A fitted model's guesses for materials that may not exist (not first-principles results).

The neutral Ni vacancy (V(Ni)) in La3Ni4Ge4 [No. 71] (Ni-rich) was studied in ML-r2SCAN meta-GGA, where its formation energy equals 0.7 eV. The neutral Se vacancy (V(Se)) in CaSeO3 [No. 14] (Se-rich) was studied in ML-r2SCAN meta-GGA, where its formation energy equals 5.0 eV. A neutral Te vacancy in AuSnTe [P213] (Te-rich) was studied in ML-r2SCAN+rVV10, where its formation energy equals 1.5 eV. The neutral Sr vacancy (V(Sr)) in SrSe [No. 225] (Sr-rich) was studied in ML-r2SCAN+rVV10, where its formation energy equals 7.6 eV. Within ML-r2SCAN meta-GGA, the neutral Fe vacancy (V(Fe)) in FeIr3In2 [No. 13] (Fe-rich) is found to have a formation energy of 1.1 eV. Within ML-r2SCAN meta-GGA, a neutral Sn vacancy in Sr3SnO4 [Pbcm] (Sn-rich) is found to have a formation energy of 3.5 eV. Within ML-r2SCAN+rVV10, a neutral Te vacancy in K6MnTe4 [P63mc] (Te-rich) is found to have a formation energy of 4.1 eV. Within ML-r2SCAN meta-GGA, the neutral Au vacancy (V(Au)) in YSc2Au [No. 123] (Au-rich) is found to have a formation energy of 2.6 eV. The neutral K vacancy (V(K)) in KMo6N9 [No. 189] (K-rich) was studied in ML-r2SCAN meta-GGA, where its formation energy equals 1.9 eV. Within ML-r2SCAN meta-GGA, the neutral C vacancy (Vac(C)) in Ta5VC6 [No. 12] (C-rich) is found to have a formation energy of 0.5 eV. Within ML-r2SCAN meta-GGA, the neutral P vacancy (V(P)) in HfP [No. 187] (P-rich) is found to have a formation energy of 4.1 eV. The neutral Ga vacancy (V(Ga)) in Ca12TiAlGa10 [No. 65] (Ga-rich) was studied in ML-r2SCAN meta-GGA, where its formation energy equals 1.1 eV.